Source of all values: a machine-learned model estimating the named method's output, not calculations or measurements. Some random noise has been added.

According to surrogate HSE06, the interstitial-to-cluster binding energy for an interstitial Nb atom bound to a vacancy decorated with four Zn on adjacent substitutional sites in silicon (remark: all defects neutral) equals 2.1 eV.
Property: segregation energy (final minus initial energy as the dopant leaves the semiconductor interior for the best interface site); system: an extra vanadium atom between lattice sites located at the Si(111)/Cr (bcc) boundary (remark: an idealized interface); surrogate r2SCAN value: -3.2 eV.
The short answer is that the surrogate HSE06 neutral complex binding energy for a defect pair in Ge (Fd-3m) with Zr occupying one Ge site next to the Mn_i defect is 2.1 eV.
When one Bi atom in place of a host W atom and Sn occupying one W site side by side in monolayer WSe2 is treated with surrogate HSE06, the binding energy (neutral pair relative to its separate neutral parts, positive if bound) is about 1.2 eV.
With surrogate HSE06, the neutral-state binding energy for one Br atom in place of a host O atom next to vanadium occupying one Si site in SiO2 is about 1.5 eV.
